# Properties predicted by machine learning for real and hypothetical materials (not first-principles results)

ML-r²SCAN+rVV10 run on Ca2Bi2S5 [Pnma], (100) surface finished: surface formation energy = 0.49 J/m²
ML-r²SCAN run on monoclinic PtAuGe₃ [C2/m, no. 12], (201̄)-oriented surface finished: surface formation energy = 0.74 J/m²
ML-r²SCAN run on Ir3Ga2Al4 [I4/mmm], (110) surface finished: surface formation energy = 1.32 J/m²
ML-LDA run on Ni4Pt5 [C2/m], (113) surface finished: surface formation energy = 2.07 J/m²
ML-r²SCAN run on orthorhombic Y₂Ni₃B₆ [Cmmm, no. 65], (110)-oriented surface finished: surface formation energy = 2.35 J/m²
ML-r²SCAN run on tetragonal Sr₃CdTi₄O₁₂ [P4/mmm, no. 123], (100)-oriented surface finished: surface formation energy = 1.19 J/m²
ML-r²SCAN run on orthorhombic Zr₂₁Ti₃As₁₆ [Immm, no. 71], (010)-oriented surface finished: surface formation energy = 1.43 J/m²
ML-r²SCAN run on FePtCo [Pnma], (101) surface finished: surface formation energy = 2.08 J/m²
ML-r²SCAN run on rhombohedral Sc₃WIr₄ [R3̄m, no. 166], (011̄2)-oriented surface finished: surface formation energy = 1.90 J/m²
ML-r²SCAN run on YW3C3 [Fd-3m], (211) surface finished: surface formation energy = 2.27 J/m²
ML-r²SCAN run on orthorhombic Li₄Zr₄Pt₂Ni₂In₃Rh [Cmm2, no. 35], (112)-oriented surface finished: surface formation energy = 1.57 J/m²
ML-r²SCAN run on monoclinic Ti₅Tc₂O₁₄ [P2₁/c, no. 14], (211̄)-oriented surface finished: surface formation energy = 1.17 J/m²
ML-r²SCAN run on tetragonal Pd₂Ti [I4/mmm, no. 139], (110)-oriented surface finished: surface formation energy = 1.61 J/m²
ML-r²SCAN run on PtSc7Cl12 [R-3], (11-26) surface finished: surface formation energy = 0.32 J/m²
ML-r²SCAN run on orthorhombic MgBe₅Zn₅TeS₁₀ [Cmm2, no. 35], (010)-oriented surface finished: surface formation energy = 0.51 J/m²
ML-r²SCAN run on orthorhombic Y₂Ru₃Ga₅ [Ibam, no. 72], (130)-oriented surface finished: surface formation energy = 1.54 J/m²